| Compound | Space group | Case | Theory | Remark | Result |
|---|---|---|---|---|---|
| a-(Ta2O5)0.245(TeO2)0.464(ZrO2)0.212(Al2O3)0.079 | - | - | ML-r2SCAN | a learned potential made the glass | static dielectric constant 17.6 |
| Fm-3m RbCl(100) on F-43m AlSb(110) | - | - | ML-r²SCAN+rVV10 with HSE06 band edges | - | valence offset (film less substrate) -3.72 eV |
| Nb(110)/Y2SiO5(001) | - | - | ML-r²SCAN+rVV10 with HSE06 band edges | - | electron barrier 2.40 eV |
| CaCuSbI3 | Cmme | - | ML-r2SCAN | - | hole mass 1.31 m_e |
| NbCaF6 | C2/m, #12 | temperature: 300 | ML-r2SCAN | - | mean lattice thermal conductivity with one isotope of each element at 300 K by the Boltzmann equation in r2SCAN 1.32 W/(m K) |
| amorphous Fe38Sc32La30 oxide | - | - | ML-r2SCAN | a learned potential made the glass | static dielectric constant 20.3 |
| V4MgAl3 | C2/m | - | ML-r2SCAN | - | bulk modulus 102 GPa |
| NaBa2LaF8 | I-4m2 | - | ML-r2SCAN | - | electronic permittivity by r2SCAN 2.28 |
| film of L12 ThRh3(110) on zircon-type NbBO4(110) | - | - | ML-r²SCAN+rVV10 | this method failed a lab check | work of separation 1.89 J/m² |
| amorphous O52Al18Zr17S13 oxide | - | - | ML-r²SCAN with HSE06's shift | a learned potential made the glass; this method failed a lab check | estimated Tauc gap 5.36 eV |
| Sr3Fe2O5Br2 homobilayer | - | - | ML-r²SCAN+rVV10 | this method failed a lab check | work of separation 0.317 J/m² |
| CoTi2Sr4Si5C3 | C2/c, #15 | - | ML-r2SCAN | - | plasma frequency 1.92 eV |